Task: estimate the ML-DFT (r2SCAN) result for BaFe2OS2 in Pmmn, orthorhombic (at T = 300 K).
Answer: isotopically pure lattice thermal conductivity 4.0 W m-1 K-1

Task: estimate the ML-HSE06+SOC result for GaAs0.625P0.375/Al0.0625Ga0.9375As0.375P0.625 on Al0.25Ga0.75P(001) (remark: this method failed a lab check).
Answer: Ec(second layer) - Ec(first layer) -0.03 eV

Q: What does ML-r²SCAN+rVV10 give for the BiCs2Se3Tl (110) surface in P2_13, cubic?
A: The ionization potential is 4.24 eV.

Task: estimate the ML-r²SCAN+U result for LaNa2O5U in Pc, monoclinic.
Answer: modulus of rigidity 39.2 GPa

Task: estimate the ML-DFT (r2SCAN) result for the silver aluminum sulfide (110) surface in Pna2_1, orthorhombic.
Answer: surface energy σ 0.53 J/m²

Task: estimate the ML-DFT (r2SCAN) result for a v_Ag× center in ordered AgCd0.5Zn1.5AsSe4 in P1, triclinic (at the Ag-rich extreme).
Answer: ΔEf 0.76 eV

Q: What does ML-DFT (r2SCAN) give for Sr6Ca5Ga3Sn2Rh2 in C2/m?
A: The bulk modulus B is 32.6 GPa.

Task: estimate the ML-r²SCAN+rVV10 result for HfIn2LaO14Sb3 in P2_1/m, monoclinic.
Answer: bulk modulus B 173 GPa

Task: estimate the ML-r²SCAN+rVV10 with HSE06 band edges result for an In_Se center in Ba4Ga4Se12Sn in P-42_1c, tetragonal (remark: further charges may be stable).
Answer: (+/0) CTL above the VBM 1.54 eV

Task: estimate the ML-DFT (r2SCAN) result for amorphous Al49Sc51 (remark: a learned potential made the glass).
Answer: static k value 15.3

Task: estimate the ML-r²SCAN+rVV10 with HSE06 band edges result for a film of Bi(0001) on CaTiO3(100).
Answer: Schottky barrier to the conduction band 0.49 eV

Q: What does ML-DFT (r2SCAN) give for the AlSe2Sn4 (11-20) surface in R3m, rhombohedral?
A: The surface energy σ is 0.44 J/m².